Estimated by a model fitted to DFT

Q: What does ML-estimated hybrid DFT (HSE06) give for the Sb_Sn–V_Sn pair in alpha-tin(II) oxide?
A: The binding energy (positive if they attract) (Sb_Sn(+1) + v_Sn(-2) → Sb_Sn–v_Sn(-1)) is 0.59 eV.

Q: What does ML-predicted hybrid DFT (HSE06) give for the Sr_Ga–V_Ga pair in gallium mononitride?
A: The binding energy (positive if they attract) (Sr_Ga(0) + v_Ga(+1) → Sr_Ga–v_Ga(+1)) is 2.58 eV.

Q: What does ML-estimated hybrid DFT (HSE06) give for Si on As's site next to interstitial Na in zinc-blende GaAs (F-43m)?
A: The binding energy (positive if they attract) (Fermi level at the conduction band's bottom) is 0.38 eV.

Task: estimate the surrogate hybrid DFT (HSE06) result for interstitial F next to interstitial Li in monoclinic HfO2 (P21/c).
Answer: binding energy (positive if they attract) (F_i(-1) + Li_i(-1) → F_i–Li_i(-2)) 0.16 eV

Q: What does surrogate hybrid DFT (HSE06) give for the Au_C–I_Si pair in 4H-carborundum?
A: The binding energy (positive if they attract) (Fermi level at the conduction band's bottom) is 1.93 eV.

Task: estimate the ML-hybrid DFT (HSE06) result for the V_O–Cu_i pair in α-quartz silicon(IV) oxide.
Answer: binding energy (positive if they attract) (Fermi level at mid-gap) 0.85 eV

Task: estimate the ML-estimated hybrid DFT (HSE06) result for the Ca_Al–Cd_Al pair in theta-aluminum(III) oxide.
Answer: binding energy (positive if they attract) (Ca_Al(+1) + Cd_Al(+1) → Ca_Al–Cd_Al(+2)) 0.07 eV

Q: What does ML-estimated hybrid DFT (HSE06) give for the N_O–C_i pair in C-type yttrium sesquioxide?
A: The binding energy (positive if they attract) (N_O(-1) + C_i(+4) → N_O–C_i(+3)) is 3.42 eV.

Task: estimate the surrogate hybrid DFT (HSE06) result for the Na_Ga–Sn_In pair in CuAu-I ordered InGaAs2 (P-4m2, tetragonal) (ordered alloy).
Answer: binding energy (positive if they attract) (Na_Ga(-1) + Sn_In(+1) → Na_Ga–Sn_In(0)) 0.43 eV

Task: estimate the estimated hybrid DFT (HSE06) result for the Sn_C–Li_i pair in diamond (carbon).
Answer: binding energy (positive if they attract) (Fermi level at the valence band's top) 0.67 eV

Task: estimate the estimated hybrid DFT (HSE06) result for the Nb_Ga–Cr_i pair in indium gallium zinc oxide (P2/m, monoclinic) (ordered alloy).
Answer: binding energy (positive if they attract) (Nb_Ga(+2) + Cr_i(+1) → Nb_Ga–Cr_i(+3)) -0.57 eV

Q: What does ML-estimated hybrid DFT (HSE06) give for B on In's site next to interstitial vanadium (V, which isn't a vacancy) in zinc-blende InP (F-43m)?
A: The binding energy (positive if they attract) (B_In(0) + vanadium_i(+1) → B_In–vanadium_i(+1)) is 0.5 eV.

Q: What does ML-estimated hybrid DFT (HSE06) give for the As_Sr–Mg_Ti pair in antiferrodistortive strontium titanium trioxide?
A: The binding energy (positive if they attract) (As_Sr(-1) + Mg_Ti(-2) → As_Sr–Mg_Ti(-3)) is 0.1 eV.

Q: What does surrogate hybrid DFT (HSE06) give for the S_N–Cu_i pair in hexagonal boron nitride?
A: The binding energy (positive if they attract) (S_N(+1) + Cu_i(0) → S_N–Cu_i(+1)) is 0.68 eV.

Q: What does estimated hybrid DFT (HSE06) give for the C_Se–P_Zn pair in zinc monoselenide?
A: The binding energy (positive if they attract) (C_Se(0) + P_Zn(+1) → C_Se–P_Zn(+1)) is 1.02 eV.

Task: estimate the ML-predicted hybrid DFT (HSE06) result for the As_Mg–Na_i pair in magnesium monoxide.
Answer: binding energy (positive if they attract) (As_Mg(+2) + Na_i(+1) → As_Mg–Na_i(+3)) -0.55 eV